Approximate values: calculated results with some random noise added.

For the [0 0 1] migration barrier of migration of the zinc interstitial in SiO2 (P3_221, trigonal, α-quartz, q = +2), approximate hybrid DFT (HSE06) yields about 0.27 eV.
Approximate DFT (r2SCAN) [0 0 1] migration barrier for Cu migration by the interstitial mechanism in GeO2 (P42/mnm, rutile, charge +1): about 0.30 eV.
As for the silver–vacancy pair moving on the rhodium sublattice in Rh, the 3D migration barrier with approximate DFT (r2SCAN) comes out at 2.01 eV.
For reference, the approximate DFT (r2SCAN) 3D migration barrier for migration of the phosphorus interstitial in BAs (F-43m, cubic, zinc-blende, q = -1) is about 1.3 eV.
Within the approximate hybrid DFT (HSE06) approximation, the 3D migration barrier for migration of the titanium interstitial in GaAs (q = +2, unpaired electrons: 2) takes the value 1.4 eV.
In this work, the 3D migration barrier for migration of the platinum interstitial in ZnSe (q = 0) at the approximate hybrid DFT (HSE06) level is about 0.24 eV.
For a system consisting of Pt migration by the vacancy mechanism in Ni (Fm-3m, fcc, on Ni's site, paired with a vacancy of Ni), the approximate DFT (r2SCAN) 3D migration barrier is about 1.66 eV.
If approximate hybrid DFT (HSE06) is used for migration of the lanthanum interstitial in In2O3 (Ia-3, cubic, bixbyite, q = +3), the resulting 3D migration barrier is about 2.8 eV.
For reference, the approximate hybrid DFT (HSE06) 3D migration barrier for La migration by the interstitial mechanism in BN (F-43m, zinc-blende, charge +3) (remark: In r2SCAN a form with the displaced host atom further from the guest, or the host further rearranged, lies up to 1.0 eV below the lowest compact form) is 4.28 eV.
Modelling the strontium–vacancy pair moving on the tin sublattice in SnO2 (P4_2/mnm, tetragonal, rutile, q = -6) (remark: The guest and the vacancy have formal charges of one sign, so they may repel, and be kept together only by the definition) with approximate DFT (r2SCAN), one finds that the 3D migration barrier is about 2.5 eV.
Question: For In migration by the vacancy mechanism in TiN (Fm-3m, rock-salt, on Ti's site, paired with a vacancy of Ti), what is the 3D migration barrier in approximate DFT (r2SCAN)? Answer: about 3.7 eV.
